Machine-learning estimates, not calculations

Formula	Method	Remark	Work of separation [J/m²]
MAX-phase Zr$_{2}$InN(10$\bar{1}$0)/trigonal Er$_{2}$O$_{2}$Se(0001) stack	ML-r²SCAN+rVV10	this method failed a lab check: work of separation	1.14
fcc Pt(110)/bcc Cr(110) stack	ML-r²SCAN+rVV10	-	5.24
fcc Pt(111)/orthorhombic BaCl$_{2}$(100) stack	ML-r²SCAN+rVV10	this method failed a lab check: work of separation	0.73
Fm-3m PbS(100) on Cmce Ba2PdF6(100)	ML-r²SCAN+rVV10	-	0.75
P63/mmc Sc2O2S(0001) on Fm-3m MgO(100)	ML-r²SCAN+rVV10	-	0.89
cubic TbHg(110)/D03 LaMg$_{3}$(111) stack	ML-r²SCAN+rVV10	-	1.89
orthorhombic Na$_{2}$PtO$_{2}$(011)/rhombohedral LaAlO$_{3}$(10$\bar{1}$4) stack	ML-r²SCAN+rVV10	-	0.76
Pnnm FeAs2(010) on Immm CsS(010)	ML-r²SCAN+rVV10	-	0.5
orthorhombic Cu$_{2}$SnTe$_{3}$(121)/tetragonal TiSb$_{2}$(112) stack	ML-r²SCAN+rVV10	-	1.16
C15 PrMg$_{2}$(110)/orthorhombic Co$_{2}$Si(101) stack	ML-r²SCAN+rVV10	-	3.44
orthorhombic PtGe(001)/cubic AlAs(100) stack	ML-r²SCAN+rVV10	this method failed a lab check: work of separation	1.88
fluorite-type NiSi$_{2}$(111)/rhombohedral KErTe$_{2}$(11$\bar{2}$0) stack	ML-r²SCAN+rVV10	this method failed a lab check: work of separation	0.79
Ca(111)/RuSi(110) stack	ML-r²SCAN+rVV10	this method has passed no lab check, and failed one on pairs that react	2.21
Be(0001)/TaN-terminated ε-TaN-type TaN(11$\bar{2}$1) stack	ML-r²SCAN+rVV10	this method has passed no lab check, and failed one on pairs that react	2.87
monoclinic TiO(001)/hexagonal GaN(11$\bar{2}$0) stack	ML-r²SCAN+rVV10	this method failed a lab check: work of separation	2.37
P4/mbm RbAlF4(001) on F-43m GaN(100)	ML-r²SCAN+rVV10	-	0.37
cubic Pd$_{3}$Sn(111)/cubic K$_{2}$Se(111) stack	ML-r²SCAN+rVV10	this method failed a lab check: work of separation	0.68
bcc V(110)/trigonal Zr$_{5}$Te$_{6}$(11$\bar{2}$0) stack	ML-r²SCAN+rVV10	-	2.77
Fm-3m LuS(100) on Fm-3m TaC(100)	ML-r²SCAN+rVV10	-	1.4
orthorhombic Ir$_{2}$Si(100)/hexagonal Hf$_{3}$Al$_{3}$C$_{5}$(0001) stack	ML-r²SCAN+rVV10	-	4.5
rhombohedral RbErO$_{2}$(0001)/rhombohedral CuInO$_{2}$(01$\bar{1}$2) stack	ML-r²SCAN+rVV10	-	0.56
Rh(111)/GaPO$_{4}$(01$\bar{1}$2) stack	ML-r²SCAN+rVV10	this method failed a lab check: a work of adhesion's change between two substrates	1.18
hexagonal LaGa$_{2}$(0001)/paraelectric BaAl$_{2}$O$_{4}$(0001) stack	ML-r²SCAN+rVV10	this method failed a lab check: work of separation	1.54
rhombohedral Ni$_{3}$Se$_{2}$(01$\bar{1}$2)/orthorhombic antiperovskite Sr$_{3}$SiO(100) stack	ML-r²SCAN+rVV10	this method failed a lab check: work of separation	1.55